Within ML-r2SCAN on a learned potential's paths, Pt vacancy migration in bcc platinum (path: the easiest) is found to have an E_mig of 1.20 eV.
Within ML-r2SCAN on a learned potential's paths, diffusion of interstitial Ag in monoclinic Tl2Ag2MoW3O16 [C2/m] (ion charge: 1, path: the easiest) is found to have an E_mig of 0.56 eV.
O migration by the vacancy mechanism in TiO [Fm-3m] (path: the easiest) was studied in ML-r2SCAN on a learned potential's paths, where its E_mig equals 2.23 eV.
Sr migration by the vacancy mechanism in Ba2SrGe2 [C2/c] (path: the easiest) was studied in ML-r2SCAN on a learned potential's paths, where its E_mig equals 0.88 eV.